Surrogate-model predictions

compound; symmetry; case; functional; remark; result
monoclinic HfO2; P21/c; Nb on Hf's site next to interstitial Hf; surrogate HSE06; shallow levels aren't counted; transition level above valence band (+3/+2) 3.69 eV
4H-carborundum; -; nearest-neighbor Al(Si)–Pd(C) pair; surrogate HSE06; shallow levels aren't counted; transition level below conduction band (+3/+2) 2.95 eV
diamond (carbon); -; nearest-neighbor Pd(C)–Mn(i) pair; surrogate HSE06; -; binding energy (positive if they attract) (between neutral defects) 5.33 eV
2H-moly disulfide; P63/mmc; nearest-neighbor Be(Mo)–Ca(Mo) pair; surrogate HSE06; -; binding energy (positive if they attract) (Fermi level at mid-gap) 0.74 eV
orthorhombic disilicon dinitride oxide; Cmc21; interstitial Ta diffusion, singly positive; ML-predicted r²SCAN; -; migration barrier 0.88 eV
hexagonal La2O3; P-3m1; Sr on La's site next to interstitial F; surrogate HSE06; -; binding energy (positive if they attract) (Sr_La(-1) + F_i(-1) → Sr_La–F_i(-2)) 0.14 eV
β-gallium sesquioxide; -; nearest-neighbor Ti(Ga)–F(i) pair; estimated HSE06; shallow levels aren't counted; transition level above valence band (+1/0) 0.78 eV
germanium; -; nearest-neighbor Sb(Ge)–Mn(i) pair; ML-HSE06; -; binding energy (positive if they attract) (Sb_Ge(+1) + Mn_i(0) + e⁻ → Sb_Ge–Mn_i(0)) 0.16 eV
sapphire (aluminum(III) oxide); -; nearest-neighbor Fe(Al)–H(i) pair; ML-predicted HSE06; -; binding energy (positive if they attract) (Fe_Al(+1) + H_i(+1) → Fe_Al–H_i(+2)) -0.21 eV
rhombohedral lanthanum aluminium oxide; R-3c; nearest-neighbor O(Al)–Sc(Al) pair; ML-HSE06; -; binding energy (positive if they attract) (O_Al(0) + Sc_Al(0) → O_Al–Sc_Al(0)) 0.28 eV
rutile tin(IV) oxide; P42/mnm; interstitial Fe diffusion, singly positive; surrogate r²SCAN; -; migration barrier 0.28 eV
bixbyite diindium trioxide; -; nearest-neighbor Te(O)–Co(i) pair; estimated HSE06; -; binding energy (positive if they attract) (Te_O(0) + Co_i(+1) → Te_O–Co_i(+1)) 0.19 eV